Ca₃W₃Re₂(101̄7) surface (No. 166) by ML-r2SCAN => work function 2.82 eV
junction between β-Sc₀.₂₅In₀.₂₅Ga₁.₅O₃ and β-(In₀.₁₂₅Ga₀.₈₇₅)₂O₃ (substrate: β-Ga₂O₃(2̄01)) by an ML model of a dielectric-dependent hybrid with spin–orbit coupling (remark: this method failed a lab check) => conduction band offset of β-In₀.₂₅Ga₁.₇₅O₃ with respect to β-Sc₀.₂₅In₀.₂₅Ga₁.₅O₃ -0.22 eV
C11H14BrNO2 (P-1) by ML-r2SCAN+rVV10 => formation energy per atom -0.20 eV per atom
Zn₉Th₂Y (No. 166) by ML-r2SCAN => bare plasma frequency ωpl 3.77 eV
RuAs2 (Pnnm), Ru vacancy by ML-r2SCAN with HSE06 band edges (remark: further charges may be stable) => transition level ε(+/0) measured from the VBM 0.44 eV
C24H22CuN4O8 (P-1) by ML-r2SCAN+rVV10 => predicted electronic band gap 1.73 eV
CsGaCrF6 (P1) by ML-r2SCAN+U and HSE06 => clamped-ion dielectric permittivity ε(∞) 2.15
ZnPt₈Mg₂ (No. 71) by ML-r2SCAN => predicted electronic band gap 0.00 eV
Ho₃SbO₃ (No. 12) by ML-r2SCAN => formation energy per atom -3.19 eV per atom
Pt₂CuBa (No. 8), neutral V_{Cu} defect, Cu-rich conditions by ML-r2SCAN => formation energy 0.50 eV
Sc₄Y₃LuO₁₂ (No. 6) by ML-HSE06 with spin-orbit coupling where it matters, over all directions => conduction-band effective mass 1.98 m0
MgSiAs2 (I-42d), In on As's site, in the growth that favours it most by ML-r2SCAN with HSE06 band edges (remark: further charges may be stable) => energy of defect formation with the Fermi level at the gap centre 2.55 eV
amorphous lanthanum silicon oxynitride (La₀.₆₅Si₀.₃₅O₀.₈₅₅N₀.₅₄₇) by ML-r2SCAN (remark: a learned potential made the glass) => predicted band gap Eg including band-tail states 2.81 eV
Ca₃BaSi₂ (No. 26) by ML-r2SCAN => clamped-ion dielectric permittivity ε(∞) 13.6
junction between K₀.₅Ag₀.₅NbO₃ and strontium germanate (substrate: AgTa₀.₂₅Nb₀.₇₅O₃(001)) by an ML model of a dielectric-dependent hybrid with spin–orbit coupling (remark: this method failed a lab check) => conduction band offset of SrGeO₃ with respect to K₀.₅Ag₀.₅NbO₃ -0.74 eV
BaAu2Zn3 (C2/m), (40-1) surface by ML-r2SCAN => work function 3.25 eV
Al3CO2 (P-1) by ML-r2SCAN+rVV10 => predicted electronic band gap 0.00 eV
LaO₃(201̄) surface (No. 11), from the bulk band edges by ML-HSE06 => ionization potential (IP) 6.29 eV
La₈Te₄Pt₃Au₃ (No. 10) by ML-r2SCAN => shear elastic modulus 23.2 GPa
MgLa₂Si (No. 123) by ML-r2SCAN => predicted electronic band gap 0.00 eV
B2PdN (Cmcm) by ML-r2SCAN => shear elastic modulus 106 GPa
Be₇Zr₇CsCl₄ (No. 2) by ML-r2SCAN+D4 => bulk modulus 46.5 GPa
VNa₂AsO₆ (No. 26) by ML-HSE06, on the structure from r2SCAN+U => clamped-ion dielectric permittivity ε(∞) 3.13
Zn₄B₆O₁₂S (No. 217) by ML-r2SCAN => directionally averaged lattice thermal conductivity κl at 300 K for a monoisotopic composition (Peierls–Boltzmann equation, r2SCAN) 24.6 W m⁻¹ K⁻¹